Estimates for ideal, clean interfaces

Compound & Method & Remark & Interfacial work of separation [J/m²] \\
\hline
BeO(10$\bar{1}$0) (P6$_3$mc) covered by HoTl(111) (Pm$\bar{3}$m) & estimated r²SCAN+rVV10 & this method failed a lab check: work of separation & 1.41 \\
Pr$_2$O$_3$(01$\bar{1}$1) (P$\bar{3}$m1) covered by Bi$_4$O$_7$(100) (P$\bar{1}$) & estimated r²SCAN+rVV10 & - & 2.14 \\
ZnSe(110) (F$\bar{4}$3m) covered by Ag$_2$SO$_4$(011) (Fddd) & estimated r²SCAN+rVV10 & - & 0.95 \\
TaN(10$\bar{1}$0) (P$\bar{6}$m2) covered by Sr(10$\bar{1}$1) (P6$_3$/mmc) & estimated r²SCAN+rVV10 & - & 1.97 \\